Machine-learning estimates, not calculations

| compound | space group | system | theory | migration barrier [eV] |
|---|---|---|---|---|
| HfO2 | Pca21 | Pd migration by the interstitial mechanism, polar orthorhombic, charge +2 | ML-r2SCAN meta-GGA | 2.24 |
| MoS2 | P63/mmc | P migration by the interstitial mechanism, bulk 2H, charge +5 | ML-estimated r2SCAN meta-GGA | 1.73 |
| zinc telluride (ZnTe) | - | C_i diffusion, q = 0 | surrogate HSE06 hybrid DFT | 0.77 |
| Ge | - | Pd_i diffusion, q = +2 | ML-predicted r2SCAN meta-GGA | 0.44 |
| indium phosphide (InP) | - | Al_i diffusion, q = +3 | ML-predicted HSE06 hybrid DFT | 1.52 |
| orthorhombic YF3 | Pnma | Au_i diffusion, q = +1 | surrogate HSE06 hybrid DFT | 1.24 |
| tetragonal SnO | P4/nmm | C_i diffusion, q = +2 | estimated HSE06 hybrid DFT | 1.1 |
| cuprite Cu2O | Pn-3m | Ge_i diffusion, q = +2 | ML-estimated r2SCAN meta-GGA | 0.52 |
| rutile TiO2 | P42/mnm | vacancy-assisted diffusion of substitutional Sb on Ti sites, q = -3 | surrogate HSE06 hybrid DFT | 2.25 |
| 4H-SiC | P63mc | vacancy-assisted diffusion of substitutional In on C sites, q = +1 | ML-r2SCAN meta-GGA | 6.54 |
| garnet Y3Al5O12 | Ia-3d | Ca_i diffusion, q = +2 | ML-estimated r2SCAN meta-GGA | 0.88 |
| α-quartz GeO2 | P3121 | vacancy-assisted diffusion of substitutional Te on O sites, q = +2 | ML-estimated r2SCAN meta-GGA | 3.13 |
| hexagonal La2O3 | P-3m1 | Zr_i diffusion, q = +2 | ML-predicted r2SCAN meta-GGA | 1.68 |
| GaN | P63mc | F migration by the interstitial mechanism, wurtzite, charge +1 | ML-estimated HSE06 hybrid DFT | 2.16 |
| BAs | F-43m | Si migration by the interstitial mechanism, zinc-blende, charge -1 | estimated HSE06 hybrid DFT | 1.34 |
| Al | - | vacancy-assisted diffusion of substitutional Ti on Al sites | ML-predicted r2SCAN meta-GGA | 1.38 |
| SnO2 | P42/mnm | I migration by the vacancy mechanism, rutile, on O's site, paired with a vacancy of O, charge +1 | ML-estimated r2SCAN meta-GGA | 3.11 |
| zircon-type HfSiO4 | I41/amd | interstitial vanadium diffusion, q = 0 | ML-predicted r2SCAN meta-GGA | 0.84 |
| zincblende ZnS | F-43m | vacancy-assisted diffusion of substitutional Sc on Zn sites, q = -1 | ML-predicted r2SCAN meta-GGA | 1.42 |
| gallium arsenide (GaAs) | - | Cu_i diffusion, q = 0 | surrogate r2SCAN meta-GGA | 0.32 |
| Si3N4 | P63/m | O migration by the interstitial mechanism, β-phase, charge +2 | ML-estimated r2SCAN meta-GGA | 1.34 |
| corundum Al2O3 | R-3c | As_i diffusion, q = +1 | ML-HSE06 hybrid DFT | 2 |
| zircon-type ZrSiO4 | I41/amd | interstitial vanadium diffusion, q = +3 | ML-predicted HSE06 hybrid DFT | 0.65 |
| CaF2 | Fm-3m | Au migration by the interstitial mechanism, fluorite-type, charge -1 | ML-predicted r2SCAN meta-GGA | 1.08 |